Surrogate-model predictions

{"compound": "HfIr₃(100) on top of Tm(101̄0)", "method": "estimated r2SCAN+rVV10", "ideal work of separation (W_sep) [J/m^2]": 5}
{"compound": "FeCo(110) on top of Pt₅Se₄(001)", "method": "estimated r2SCAN+rVV10", "ideal work of separation (W_sep) [J/m^2]": 2.42}
{"compound": "C54-type TiSi₂(010)–Sc(0001) interface", "method": "estimated r2SCAN+rVV10", "remark": "this method has passed no lab check, and failed one on pairs that react", "separation work [J/m^2]": 3.36}
{"compound": "Pna21 CdP2(010) on Fm-3m CaO(100)", "method": "estimated r2SCAN+rVV10", "ideal work of separation (W_sep) [J/m^2]": 0.5}
{"compound": "Ibam V6Si5(010) on P6/mmm NbAu2(10-10)", "method": "estimated r2SCAN+rVV10", "ideal work of separation (W_sep) [J/m^2]": 4.43}
{"compound": "Zr₂Ni(101) on top of Ti(101̄0)", "method": "estimated r2SCAN+rVV10", "ideal work of separation (W_sep) [J/m^2]": 3.77}
{"compound": "NiSi₂(110)–CoAl(110) interface", "method": "estimated r2SCAN+rVV10", "remark": "this method has passed no lab check, and failed one on pairs that react", "separation work [J/m^2]": 3.55}
{"compound": "Fm-3m DyH2(111) on Pm-3m TmMg(100)", "method": "estimated r2SCAN+rVV10", "ideal work of separation (W_sep) [J/m^2]": 1.62}
{"compound": "HfSi₂(001) on top of ZrAl₃(001)", "method": "estimated r2SCAN+rVV10", "ideal work of separation (W_sep) [J/m^2]": 2.51}
{"compound": "Mo₅Si₃(101) on top of ZrMo₂(111)", "method": "estimated r2SCAN+rVV10", "ideal work of separation (W_sep) [J/m^2]": 5.34}
{"compound": "MoSi₂(001) on top of RbSmSe₂(101̄1)", "method": "estimated r2SCAN+rVV10", "remark": "this method failed a lab check: work of separation", "ideal work of separation (W_sep) [J/m^2]": 0.61}
{"compound": "Rh(110) on top of ZrC(100)", "method": "estimated r2SCAN+rVV10", "ideal work of separation (W_sep) [J/m^2]": 3.34}
{"compound": "baddeleyite-type HfO₂(001)–Y(0001) interface", "method": "estimated r2SCAN+rVV10", "remark": "this method failed a lab check: a work of adhesion's change between two substrates", "separation work [J/m^2]": 2.34}
{"compound": "Rb₂O(110) on top of BaTe(100)", "method": "estimated r2SCAN+rVV10", "ideal work of separation (W_sep) [J/m^2]": 0.58}
{"compound": "Y₃Ge₅(011) on top of LaPt₂(100)", "method": "estimated r2SCAN+rVV10", "ideal work of separation (W_sep) [J/m^2]": 2.72}
{"compound": "PbF₂(110) on top of CuInSe₂(110)", "method": "estimated r2SCAN+rVV10", "ideal work of separation (W_sep) [J/m^2]": 0.62}
{"compound": "tetragonal BaTiO₃(110) on top of CuInSe₂(103)", "method": "estimated r2SCAN+rVV10", "ideal work of separation (W_sep) [J/m^2]": 0.72}
{"compound": "Pd₇Se₂(101̄) on top of BiOCl(001)", "method": "estimated r2SCAN+rVV10", "remark": "this method failed a lab check: work of separation", "ideal work of separation (W_sep) [J/m^2]": 0.58}
{"compound": "Fm-3m Rh(110) on P41212 TeO2(110)", "method": "estimated r2SCAN+rVV10", "remark": "this method failed a lab check: work of separation", "ideal work of separation (W_sep) [J/m^2]": 1.99}
{"compound": "TbZn(110) on top of ZnSe(110)", "method": "estimated r2SCAN+rVV10", "remark": "this method failed a lab check: work of separation", "ideal work of separation (W_sep) [J/m^2]": 1.58}
{"compound": "Pb(100) on top of TiC(100)", "method": "estimated r2SCAN+rVV10", "ideal work of separation (W_sep) [J/m^2]": 1.21}
{"compound": "MoN(101̄1)–CuZn(110) interface", "method": "estimated r2SCAN+rVV10", "remark": "this method has passed no lab check, and failed one on pairs that react", "separation work [J/m^2]": 2.91}
{"compound": "LuMg(100) on top of YNi₂(100)", "method": "estimated r2SCAN+rVV10", "ideal work of separation (W_sep) [J/m^2]": 3.32}
{"compound": "Li(100) on top of Ca₂GeO₄(100)", "method": "estimated r2SCAN+rVV10", "remark": "this method failed a lab check: work of separation", "ideal work of separation (W_sep) [J/m^2]": 1.08}